# A fitted model's guesses for real and hypothetical materials (not simulated directly)

Sr3P2Co (001) surface (space group Cmcm)
functional: ML-r2SCAN meta-GGA
surface energy: 0.59 J m-2

RbAsCl4 (001) surface (space group P21)
functional: ML-r2SCAN meta-GGA
ionization potential (IP): 7.00 eV

palladium monogermanide–indium phosphide (100) interface
functional: ML-r2SCAN meta-GGA
interfacial energy γ: 0.75 J m-2

hexagonal potassium bismuthide (0001) on rhombohedral alumina(0001)
functional: ML-r²SCAN+rVV10 with HSE06 band edges
hole barrier from the film into the substrate: 3.93 eV